Estimates, from a fitted model

Columns: ML-estimated elastic constant C33 [gigapascals]; ML-estimated thermal conductivity λ [W m⁻¹ K⁻¹]
Mg0.99Mn0.01O2H2: 48.8, 15.7
KLiSeO4: 56, 1.61
Pb6C3O26: 59, 2.00
AlSi: 145, 23.2
TiP2: 294, 12.7
V2Nd6Ca2Se3O13: 168, 1.63
H4CP2O: 20.7, 2.51
Pt4Co5: 323, 54
LaCo3AgB: 226, 10.8
ZnIF: 28.0, 1.63
W2NdB2C: 396, 18.8
Cu4CoBa2As5: 99, 8.0
Ni(PO2)2 [P42/mbc]: 176, 4.52
FeCr2K2O5: 216, 4.70
CuZn2Mn4F14: 129, 2.83
Mo5SiSn2: 336, 11.8